# Predictions of a model fitted to DFT for possibly hypothetical materials (not simulated directly)

With ML-HSE06 with spin–orbit coupling, we obtain for Ge0.875Sn0.125/Si0.5Ge0.5 on Ge(001) (remark: this method failed a lab check) a hole barrier from the first layer into the second of 0.55 eV.